Machine-learning estimates, not calculations

| compound | functional | remark | work of separation [J/m²] |
|---|---|---|---|
| R-3m LiCoO2(10-14) on I-4 Cu2ZnSnSe4(100) | ML-r2SCAN+rVV10 | - | 0.38 |
| Hf2S (10-10)/PbI2 (0001) [4H polytype] interface | ML-r2SCAN+rVV10 | this method failed a lab check: work of separation | 0.76 |
| Os (10-10)/Ag2ZnSnS4 (001) interface | ML-r2SCAN+rVV10 | this method failed a lab check: work of separation | 1.58 |
| Hf5Si3 (10-10)/cubic La2O3 (110) interface | ML-r2SCAN+rVV10 | this method failed a lab check: work of separation | 2.16 |
| FePt (001)/CoSn (10-10) interface | ML-r2SCAN+rVV10 | - | 3.9 |
| CrI3 (0001)/SrY2O4 (100) interface | ML-r2SCAN+rVV10 | - | 0.35 |
| Ru7B3 (0001)/Rb2SnCl6 (111) interface | ML-r2SCAN+rVV10 | this method failed a lab check: work of separation | 1.32 |
| YPt2 (110)/HfIr3 (100) interface | ML-r2SCAN+rVV10 | - | 4.04 |
| Au (001) coating on Zr-ended ZrB2 (0001) | ML-r2SCAN+rVV10 | this method has passed no lab check, and failed one on pairs that react | 4.3 |
| V3S (110)/TaC (100) interface | ML-r2SCAN+rVV10 | - | 3.79 |
| P6/mmm LaZn5(0001) on Pa-3 PdSb2(100) | ML-r2SCAN+rVV10 | - | 1.76 |
| NaBiO3 (0001)/K2SiF6 (111) interface | ML-r2SCAN+rVV10 | - | 0.6 |